Formula & Space group & Case & Functional & Remark & Result \\
\hline
Bi$_2$SbSe$_3$ & No. 164 & neutral Se vacancy defect (Vac$_\text{Se}$), Se-rich regime & ML-r2SCAN+rVV10 & - & defect formation energy 1.9 eV \\
LaCu$_2$(10$\bar{1}$1) [P6/mmm]/TiNiSn(110) [F$\bar{4}$3m] stack & - & - & ML-r2SCAN+rVV10 & this method failed a lab check & work of separation 2.6 J/m² \\
Ba$_3$O$_2$ & No. 129 & - & ML-DFT-r2SCAN & - & energy of formation -2.2 eV/atom \\
InHg$_3$Ti$_4$ & No. 123 & - & ML-DFT-r2SCAN & - & shear modulus 54 GPa \\